compound & symmetry & functional & least unscreened plasma energy over polarisations [eV] \\
\hline
Sc3Ni11Ge3Pt10 & Pmc21 & ML-DFT-r2SCAN & 1.97 \\